Approximate values from a learned model

According to an ML model of a dielectric-dependent hybrid + spin-orbit coupling, KTaO3/Ba0.5Sr0.5Hf0.75Sn0.25O3 on NdScO3(001) (remark: this method failed a lab check) has a barrier height for electrons going from KTaO3 to Ba0.5Sr0.5Hf0.75Sn0.25O3 of 2.48 eV.

At the ML-r²SCAN level, GaK3O13V4 in #2 (remark: without LO-TO splitting) shows a top zone-centre optical mode of 1011 cm⁻¹.

At the ML-r²SCAN level, B2Ca2O6Zn in #12 shows a clamped-ion dielectric permittivity ε(∞) of 3.26.

According to ML-PBEsol, Be4Cu in #11 has a bulk resistivity at room temperature of 7.8 μΩ cm.

According to ML-r²SCAN, the (11-1) surface of SrMg2Si2O7 in C2/c has an IP of 6.03 eV.

According to ML-r²SCAN, amorphous Mo58W42 (remark: a learned potential made the glass) has a dens. of 13.70 g/cm3.

According to ML-r²SCAN, amorphous SiO2/HfO2 with a mixed-oxide dipole layer (75% Pm, 25% Mg) (remark: a learned potential made the glass; this method failed a lab check; the HfO2 is largely crystalline) has a threshold-voltage change (ΔVTH) of -0.521 V.

At the ML-r2SCAN+rVV10 with HSE06 band edges level, the Hf(0001)/calcite-type MgCO3(10−14) interface shows a Schottky barrier to the conduction band of 2.07 eV.

At the ML-r²SCAN level, a neutral Co vacancy in MnCoSi4 in Cmce (Co-rich) shows an E_form of 2.78 eV.

According to ML-r²SCAN, AuNi4Ti6TlZr6(109) surface in #139 has a specific surface energy of 1.90 J m-2.

According to an ML model of a dielectric-dependent hybrid + spin-orbit coupling, a β-AlxIn1−xGaO3 (x = 0.5)/β-(AlxGa1−x)2O3 (x = 0.625) heterostructure, coherently strained to (001)-oriented β-In0.25Ga1.75O3 (remark: this method failed a lab check) has a barrier height for holes going from β-Al0.5In0.5GaO3 to β-Al1.25Ga0.75O3 of 0.35 eV.

According to ML-r²SCAN, a Ta3Sb gate electrode on amorphous Al2O3 (remark: a learned potential made the glass; this method failed a lab check) has an EWF of 4.30 eV.

According to ML-r²SCAN, O12TiV4(0001) surface in #148 has an IP of 8.95 eV.

According to ML-r²SCAN, BNOZn(210) surface in #31 has a specific surface energy of 1.04 J m-2.

According to ML-DD-RSH-CAM, the Sn(In) defect in InN in #186 (remark: further charges may be stable) has a (0/1+) CTL above the VBM of 0.71 eV.

According to ML-r²SCAN, CaBi4Ti4O15 in Cmc21 has a formation enthalpy of -2.53 eV atom⁻¹.

At the ML-r²SCAN level, Ca12N20Na5(51-3) surface in #12 shows a workfunction of 2.28 eV.

At the ML-r²SCAN level, Pd2CaAl in Fm-3m shows a bulk modulus of 98 GPa.

At the ML-r2SCAN+rVV10 level, Ge as a dilute alloying solute in P in #64 shows a solution enthalpy referenced to the pure solute element of 0.67 eV.

At the ML-r²SCAN level, Mg2Pd4SbZn in #166 shows a rigidity modulus of 33.7 GPa.

According to ML-r2SCAN+rVV10, Cl3GeRb in #11 (remark: without LO-TO splitting) has a top zone-centre optical mode of 320 cm⁻¹.

At the ML-r2SCAN+U, with HSE06's ε∞ level, Ba2CrNiP4O14 in Cm shows a total (electronic + ionic) dielectric constant of 8.2.

At the ML-r²SCAN level, W as a dilute alloying solute in Ru in #194 shows a solution enthalpy referenced to the pure solute element of -0.19 eV.

At the ML-r2SCAN+rVV10 level, a-AlGeOx (Al:Ge = 74:26) (remark: a learned potential made the glass) shows a Young's modulus (Y) of 139 GPa.

At the ML-r2SCAN with HSE06 band edges level, the Vac(Sr) defect in Li3P13Sr5 in #38 (remark: further charges may be stable) shows a (1−/0) CTL above the VBM of 0.27 eV.

According to ML-r2SCAN+rVV10 with HSE06 band edges, the Na(110)/monazite-type LaPO4(001) interface has a Schottky barrier to the conduction band of 1.73 eV.

According to ML-r2SCAN+rVV10, BaCa2I6 in #162 has a hole effective mass mp* of 1.56 m0.

At the ML-r²SCAN level, OsSbSe in P21/c (at 300 K) shows a κ_lat without phonon-isotope scattering of 22.9 W m⁻¹ K⁻¹.

At the ML-r2SCAN+rVV10 level, AsBiLi2Sr4Te2 in #59 shows an estimated Eg of 1.24 eV.

According to ML-r2SCAN+U, O4TbV2 in #70 has a rigidity modulus of 71 GPa.

At the ML-r²SCAN level, Cu2KS3 in #14 shows a rigidity modulus of 11.4 GPa.

At the ML-r2SCAN+U level, BaPu(PO4)2 in C2/m shows a hole effective mass mp* of 8.8 m0.